Approximate values from a learned model for real and hypothetical materials:

[ML-r2SCAN meta-GGA] TcAs2 (space group Pnnm), (110) surface: meta-GGA (r2SCAN) adsorption energy for *H = -0.1 eV
[ML-r2SCAN with HSE06 band edges] YNbO4 (space group C2/c), O vacancy, in the growth that favours it most (remark: further charges may be stable): defect formation energy E^f for a mid-gap Fermi level = -0.2 eV
[ML-r2SCAN meta-GGA] amorphous Si80B20 oxynitride with 41% N (remark: a learned potential made the glass): DC dielectric constant = 5.2
[ML-HSE06 hybrid DFT] Sr₃Y₂UP₆(131) surface (space group C2/m), from the bulk band edges: ionization energy = 4.4 eV